Estimates, from a fitted model

# ML-estimated dielectric constant; ML-estimated thermal conductivity [W/(m K)]; ML-estimated compression modulus [GPa]
ZnPt2O8Te: 11 9.0 181
MoNd2O6 [C2/c]: 17 2.53 110
V2LiNaH2O7 [P-1]: 7.9 1.67 38.0
Ga2Tl2Na2Se5: 16 0.53 24.8
Ta3LaSr3Te12 [R-3]: 26 0.50 33.9
Fe4InTi2KO10: 16 2.46 130
F3LiNi: 6.8 4.29 83
GaLuO3: 12 9.9 187